Estimates for ideal, clean interfaces

Within ML-estimated r²SCAN+rVV10, P6₃/mmc rhenium(101̄1) on P6₃/mmc vanadium phosphide (101̄0) is found to have a W_sep of 4.22 J m-2. Within ML-estimated r²SCAN+rVV10, Cmcm scandium monogermanide (010) on R3̄ bismuth triiodide (0001) (remark: this method failed a lab check: work of separation) is found to have a W_sep of 0.72 J m-2. P2₁2₁2 Pd₇Se₄(100) on Cmcm titanium disilicide (010) was studied in ML-estimated r²SCAN+rVV10, where its W_sep equals 3.3 J m-2. Within ML-estimated r²SCAN+rVV10, Fm-3m NbN(100) on Cmcm CaPtO3(011) (remark: this method failed a lab check: work of separation) is found to have a W_sep of 3.03 J m-2. Pnnm PtGe2(110) on Imm2 Cu2SnTe3(010) was studied in ML-estimated r²SCAN+rVV10, where its W_sep equals 0.65 J m-2. I4₁md niobium phosphide (101) on P6₃/mmc cobalt(0001) was studied in ML-estimated r²SCAN+rVV10, where its W_sep equals 3.78 J m-2. R3̄c neodymium aluminate (101̄4) on Ia3̄ yttrium oxide (110) was studied in ML-estimated r²SCAN+rVV10, where its W_sep equals 1.84 J m-2. Fm-3m ScSb(100) on I4/mmm SrGa4(101) was studied in ML-estimated r²SCAN+rVV10, where its W_sep equals 1.05 J m-2. Pnma yttrium scandate (001) on Cmc2₁ strontium pyroniobate (010) was studied in ML-estimated r²SCAN+rVV10, where its W_sep equals 1.42 J m-2. Within ML-estimated r²SCAN+rVV10, I4/mcm pentatantalum trisilicide (110) on Fm3̄m lanthanum(111) is found to have a W_sep of 3.14 J m-2. Within ML-estimated r²SCAN+rVV10, I4/mcm titanium diantimonide (110) on Fd3̄m LaPt₂(111) is found to have a W_sep of 2.9 J m-2. Within ML-estimated r²SCAN+rVV10, I41/amd Sn(100) on Fm-3m CeO2(111) (remark: this method failed a lab check: work of separation) is found to have a W_sep of 0.95 J m-2. I4/mmm indium(110) on Fm3̄m sodium chloride (110) was studied in ML-estimated r²SCAN+rVV10 (remark: this method failed a lab check: work of separation), where its W_sep equals 0.28 J m-2. Within ML-estimated r²SCAN+rVV10, P6₃/mmc nickel arsenide (101̄0) on I4̄2d silver gallium selenide (101) (remark: this method failed a lab check: work of separation) is found to have a W_sep of 0.64 J m-2. Within ML-estimated r²SCAN+rVV10, Pm3̄m ScPt₃(100) on P6₃/mmc zinc(101̄0) is found to have a W_sep of 3.4 J m-2. Im3̄m tungsten(111) on Pm3̄m TaIr₃(100) was studied in ML-estimated r²SCAN+rVV10, where its W_sep equals 5.44 J m-2. Within ML-estimated r²SCAN+rVV10, P6₃/mmc zinc(0001) on P6/mmm LaGa₂(0001) is found to have a W_sep of 1.97 J m-2. Fm3̄m thorium monophosphide (100) on Fm3̄m rhodium(100) was studied in ML-estimated r²SCAN+rVV10, where its W_sep equals 3.99 J m-2. I4/mmm La₂BiO₂(101) on Fd3̄m zinc thioaluminate (110) was studied in ML-estimated r²SCAN+rVV10 (remark: this method failed a lab check: work of separation), where its W_sep equals 1.2 J m-2. P63/mmc Zn(0001) on I4/mmm SnF4(001) was studied in ML-estimated r²SCAN+rVV10 (remark: this method failed a lab check: work of separation), where its W_sep equals 0.43 J m-2. P4/nmm TaMoN(001) on P-4m2 Si3Ge(112) [diamond structure (110)] was studied in ML-estimated r²SCAN+rVV10 (remark: this method failed a lab check: work of separation), where its W_sep equals 1.9 J m-2. Within ML-estimated r²SCAN+rVV10, ruthenium(0001) on spinel-structured zinc aluminate (001) (remark: this method failed a lab check: a work of adhesion's change between two substrates) is found to have a W_sep of 1.26 J m-2. Within ML-estimated r²SCAN+rVV10, Fm-3m Ir(111) on Pm-3m TbZn(111) is found to have a W_sep of 4.29 J m-2. P63/mmc Tm(0001) on I41md TaP(101) was studied in ML-estimated r²SCAN+rVV10, where its W_sep equals 4.12 J m-2. P6/mmm ZrB2(10-11) on P63/mmc Zr2InN(10-10) was studied in ML-estimated r²SCAN+rVV10, where its W_sep equals 1.82 J m-2. Pm3̄n Mo₃Ga(100) on C2/m Nb₂Se(001) was studied in ML-estimated r²SCAN+rVV10, where its W_sep equals 2.25 J m-2. P4₂/mnm dititanium nitride (110) on R3̄m RbSmS₂(0001) was studied in ML-estimated r²SCAN+rVV10 (remark: this method failed a lab check: work of separation), where its W_sep equals 1.35 J m-2. R-3m LiRhO2(10-14) on P42/ncm AuBr(001) was studied in ML-estimated r²SCAN+rVV10, where its W_sep equals 0.51 J m-2. Within ML-estimated r²SCAN+rVV10, P4̄2₁c Pd₄Se(100) on P6₃/mmc nickel antimonide (101̄0) is found to have a W_sep of 2.87 J m-2. P3₁21 beryllium fluoride (101̄0) on R3̄c aluminum fluoride (011̄2) was studied in ML-estimated r²SCAN+rVV10, where its W_sep equals 2.1 J m-2. Cmcm TiSi2(001) on P63/mmc Mg(10-10) was studied in ML-estimated r²SCAN+rVV10, where its W_sep equals 1.69 J m-2. P6̄2m Yb₃Si₅(101̄1) on Pbam Ti₉Se₂(010) was studied in ML-estimated r²SCAN+rVV10, where its W_sep equals 1.91 J m-2.